Learned estimates of DFT results (not first-principles results):

O-terminated diamond(100) with a TiAl3 overlayer by ML-r2SCAN with HSE06 band edges (remark: this method failed a lab check) -> electron barrier 2.88 eV
diamond(110) with a ZrNi3 overlayer by ML-r2SCAN with HSE06 band edges (remark: this method failed a lab check) -> electron barrier 4.32 eV
CdS(0001) with a Zr2Rh overlayer by ML-r2SCAN with HSE06 band edges (remark: this method failed a lab check) -> electron barrier -0.38 eV
ZnO(000-1) with a RhPb2 overlayer by ML-r2SCAN with HSE06 band edges (remark: this method failed a lab check) -> electron barrier 0.80 eV
IrGa on O-terminated diamond(110) by ML-r2SCAN with HSE06 band edges (remark: this method failed a lab check) -> electron barrier 3.75 eV
Si(100) with a HfRh3 overlayer, with Al segregated at the interface by ML-r2SCAN with HSE06 band edges (remark: this method failed a lab check) -> electron barrier 0.61 eV
c-BN(110) with a Pd2Ge overlayer by ML-r2SCAN with HSE06 band edges (remark: this method failed a lab check) -> electron barrier 2.61 eV
GaN(000-1) with a VZn3 overlayer by ML-r2SCAN with HSE06 band edges (remark: this method failed a lab check) -> electron barrier 1.64 eV
SiGe(100) with a CoPt3 overlayer by ML-r2SCAN with HSE06 band edges (remark: this method failed a lab check) -> electron barrier 0.79 eV
ScNiGa2 on Si(111), with segregated Cl by ML-r2SCAN with HSE06 band edges (remark: this method failed a lab check) -> electron barrier 0.35 eV
Cd2SeTe(110) with a TaNi2 overlayer by ML-r2SCAN with HSE06 band edges (remark: this method failed a lab check) -> electron barrier -0.23 eV
GaN(10-10) with a Sn4As3 overlayer by ML-r2SCAN with HSE06 band edges (remark: this method failed a lab check) -> electron barrier 0.92 eV
Zr5Si3 on AlN(0001) by ML-r2SCAN with HSE06 band edges (remark: this method failed a lab check) -> electron barrier 2.07 eV
V3Sb on InAlP2(110) by ML-r2SCAN with HSE06 band edges (remark: this method failed a lab check) -> electron barrier 1.02 eV
GaN(0001) with a VRh3 overlayer by ML-r2SCAN with HSE06 band edges (remark: this method failed a lab check) -> electron barrier 1.55 eV
Os on F-terminated diamond(001) by ML-r2SCAN with HSE06 band edges (remark: this method failed a lab check) -> electron barrier 2.01 eV
BAs(001) with a Ta2C overlayer by ML-r2SCAN with HSE06 band edges (remark: this method failed a lab check) -> electron barrier 1.06 eV
NiBi2 on AlGaN2(000-1) by ML-r2SCAN with HSE06 band edges (remark: this method failed a lab check) -> electron barrier 2.60 eV
Ge(111) with a Mg2Er overlayer by ML-r2SCAN with HSE06 band edges (remark: this method failed a lab check; 4f levels left out) -> electron barrier 0.40 eV
SiGe(110) with a Ti3SiC2 overlayer by ML-r2SCAN with HSE06 band edges (remark: this method failed a lab check) -> electron barrier 0.62 eV
3C-SiC(110) with a VRh3 overlayer by ML-r2SCAN with HSE06 band edges (remark: this method failed a lab check) -> electron barrier 0.75 eV
GaP(110) with a VNi2Ga overlayer by ML-r2SCAN with HSE06 band edges (remark: this method failed a lab check) -> electron barrier 1.16 eV
Ga2AsSb(001) with a Co overlayer by ML-r2SCAN with HSE06 band edges (remark: this method failed a lab check) -> electron barrier 0.18 eV
F-terminated diamond(100) with a VIr3 overlayer by ML-r2SCAN with HSE06 band edges (remark: this method failed a lab check) -> electron barrier 1.39 eV
Si(100) with an Er5Si3 overlayer, with Sr segregated at the interface by ML-r2SCAN with HSE06 band edges (remark: this method failed a lab check; 4f levels left out) -> electron barrier 0.20 eV
c-BN(110) with a ZrPt3 overlayer by ML-r2SCAN with HSE06 band edges (remark: this method failed a lab check) -> electron barrier 2.96 eV
ZnO(10-10) with a ScB2 overlayer by ML-r2SCAN with HSE06 band edges (remark: this method failed a lab check) -> electron barrier -0.11 eV
ZnO(000-1) with a BePd overlayer by ML-r2SCAN with HSE06 band edges (remark: this method failed a lab check) -> electron barrier 0.31 eV
Ge(111) with a ZrOs overlayer by ML-r2SCAN with HSE06 band edges (remark: this method failed a lab check) -> electron barrier 0.41 eV
O-terminated diamond(100) with a Hf2Cu overlayer by ML-r2SCAN with HSE06 band edges (remark: this method failed a lab check) -> electron barrier 3.05 eV
ZnTe(110) with a ScZn overlayer by ML-r2SCAN with HSE06 band edges (remark: this method failed a lab check) -> electron barrier 0.78 eV